face-centered cubic metallic rhodium, silicon dissolved at low concentration by ML-r²SCAN => enthalpy of solution from the pure element -1.6 eV